Estimated by a model fitted to DFT

compound, space group, system, theory, diffusion barrier [eV]
AlN, P63mc, "Fe interstitial carrying total charge +3, wurtzite", ML-predicted HSE06, 2.11